Formula & Space group & Case & Method & Remark & Result \\
\hline
V₂Al₃Ta₆Zr₃Sr₃Ba₃ & P2₁/m & - & ML-r2SCAN & - & plasma frequency 1.8 eV \\
Mo₄SrO₉ & P4/n & - & ML-r²SCAN+U & - & shear modulus 53 GPa \\
W₄La₂O₁₅ & P2₁/c & - & ML-r²SCAN+U & - & estimated band gap 4.1 eV \\
Si(110) on SrS(100) & - & - & ML-r²SCAN+rVV10 & this method failed a lab check & work of separation 0.6 J/m² \\
Sr3HfBe3SnTe3I3 & P21/m & - & ML-r²SCAN+rVV10 & - & estimated band gap 0.0 eV \\
Ba2HfReN5 & P-3 & - & ML-r2SCAN & - & mean electron effective mass 1.1 electron masses \\
GaTaO₄ (gallium tantalate) & I4₁md & Hf_Ta, in the growth that favours it most & ML-r²SCAN with HSE06 band edges & further charges may be stable & formation energy with Fermi level in mid gap 0.2 eV \\
Mg4Ta2O9 & P-3c1 & - & ML-HSE06 & - & static dielectric constant 12 \\
a-Ge₀.₀₈As₀.₂₁Sb₀.₇₁ & - & - & ML-r²SCAN+D3 & a learned potential made the glass & estimated gap without tail states 1.1 eV \\
Co₈InAl₃Si₆C₂ & P6₃/mmc & - & ML-r2SCAN & - & plasma frequency 3.0 eV \\
Pb₂Ni₄C & I4/mmm & - & ML-r2SCAN & - & bulk modulus 113 GPa \\
a-Hf₀.₃Si₀.₆₁S₀.₀₉ & - & - & ML-r²SCAN+rVV10 & a learned potential made the glass & density 7.6 g/cm³ \\
ZnAu₃Ba & P3̄m1 & - & ML-r2SCAN & - & plasma frequency 4.6 eV \\
Fm-3m Ir(111) on F-43m AlAs(110) & - & - & ML-r²SCAN+rVV10 & this method failed a lab check & work of separation 2.7 J/m² \\
Sn (tin) & I4₁/amd & antimony dissolved at low concentration & ML-r2SCAN & - & heat of solution from its element 0.2 eV \\
a-Ga₀.₁₇Ge₀.₀₆Te₀.₁₈Se₀.₅₉ & - & - & ML-r²SCAN+D3 & a learned potential made the glass & estimated gap without tail states 1.2 eV \\
Hf₂B₂N & P6̄m2 & Va_Hf[0], Hf-rich & ML-r2SCAN & - & formation energy 3.9 eV \\
Ga₃Ni₄Y₂Ge & P4̄m2 & - & ML-r2SCAN & - & plasma frequency 4.5 eV \\
HfO₂–OsSr interface & - & - & ML-r2SCAN & a learned potential made the glass & unrelaxed work of separation 2.3 J/m² \\
Ba₂SiS₄ (barium thiosilicate) & P2₁/m & - & ML-r²SCANh & without LO-TO splitting & highest zone-center phonon frequency 540 cm⁻¹ \\
CaYSi₂ & P2/m & - & ML-r2SCAN & - & formation energy -0.7 eV per atom \\
Cu₄SrBaO₈ & Cmmm & temperature: 300 & ML-r2SCAN & - & mean lattice thermal conductivity with one isotope of each element at 300 K by the Boltzmann equation in r2SCAN 11 W/(m K) \\
MoSn₁₁Ti₁₀La₄O₅₀ & P1̄ & Ru_Ti & an ML model of the study of a defect (r²SCAN, against HSE06's band edges) & further charges may be stable & defect's formation energy in mid-gap, under the growth that favours it 0.2 eV \\
GaWB & Cmcm & (010) surface plane & ML-r2SCAN & - & adsorption energy of F by r2SCAN -1.4 eV \\
AlGaP₂ & P4̄m2 & (112) surface plane, from the bulk band edges & ML-HSE06 & - & ionization potential 6.0 eV \\
amorphous silicon calcium aluminum oxynitride (Ca/(Si+Ca+Al) = 0.4, Al/(Si+Ca+Al) = 0.04, N/(N+O) = 0.44) & - & - & ML-r²SCAN+rVV10 & a learned potential made the glass & Young's modulus 110 GPa \\
AlH₂SeBr₃ & P2₁ & - & ML-r²SCAN+rVV10 & - & formation energy -0.7 eV per atom \\
SrNi₂As₂O₈ & R3̄ & (011̄2) surface plane, from the bulk band edges & ML-r²SCAN+U & - & ionization potential 7.2 eV \\
Al₂O₃–Ir₃W interface, with 7 O/nm² at the interface & - & - & ML-r2SCAN & a learned potential made the glass & unrelaxed work of separation 1.8 J/m² \\
RbAlF₄(001)/rhombohedral Al₂O₃(011̄2) heterointerface & - & - & ML-r²SCAN+rVV10 with HSE06 band edges & - & valence offset (film less substrate) 0.0 eV \\
Ta2Si on ZnTe(001) & - & - & ML-r²SCAN with HSE06 band edges & this method failed a lab check & electron barrier 1.4 eV \\
a-Ge₀.₂₂As₀.₂₂Se₀.₅₆ & - & - & ML-r²SCAN with HSE06's shift & a learned potential made the glass; this method failed a lab check & estimated Tauc gap 1.5 eV \\